- β-Ga2O3 (001) with an Au2Ga overlayer: ML-r2SCAN specific interface energy γi 0.9 J/m2
- PdCdSc5N2O6 in R-3, rhombohedral, evaluated at temperature T = 300 K: ML-r2SCAN lattice contribution to thermal conductivity in the isotopically pure limit 6 W m-1 K-1
- ZrLiSb in P4/nmm, tetragonal: ML-r2SCAN predicted bandgap energy 0.0 eV
- film of cubic Laves phase PrPt2 (111) on rhombohedral ZnPtF6 (01-12): ML-r2SCAN+rVV10 (remark: this method failed a lab check) ideal work of separation (W_sep) 4.4 J/m2
- Ga2SrTe4 in Fddd, orthorhombic, Te_Sr center, at the chemical potential limit most favorable to the defect: ML-r2SCAN+rVV10 with HSE06 band edges (remark: further charges may be stable) ΔHf (EF = E_VBM + Eg/2) 1.1 eV
- InP (100) with an ErZn12 overlayer: ML-r2SCAN with HSE06 band edges (remark: this method failed a lab check; 4f levels left out) Ec − EF at the interface 0.2 eV
- CoSi2 (110)/single-layer BiOCl: ML-r2SCAN+rVV10 rigid work of separation 0.3 J/m2
- Mo16AgV3Ta2 in C2/m, monoclinic: ML-optB86b-vdW formation energy from the elements 0.0 eV/atom